Estimates for ideal, clean interfaces

Crystal & Theory & Remark & Interfacial work of separation [J/m²] \\
\hline
Cd(10-11)/TaAs(001) interface & ML-estimated r2SCAN+rVV10 & - & 2.62 \\
Mo$_5$Si$_3$(110)/Ni$_3$Si(110) interface & ML-estimated r2SCAN+rVV10 & - & 5.18 \\
RuAl(111)/V$_6$Si$_5$(011) interface & ML-estimated r2SCAN+rVV10 & - & 5.19 \\
Im-3m Li(110) on P-3m1 Ba5Nb4O15(0001) & ML-estimated r2SCAN+rVV10 & this method failed a lab check: work of separation & 1.46 \\
Ti$_2$O(01-11)/Sr$_3$BiN(110) interface & ML-estimated r2SCAN+rVV10 & this method failed a lab check: work of separation & 0.92 \\
PdSi(011)/cubic GeTe(100) interface & ML-estimated r2SCAN+rVV10 & this method failed a lab check: work of separation & 1.14 \\
Im-3m Nb(110) on P63/mmc Be(0001) & ML-estimated r2SCAN+rVV10 & - & 4.03 \\
MgO(100)/Ca$_2$GeO$_4$(100) interface & ML-estimated r2SCAN+rVV10 & - & 0.63 \\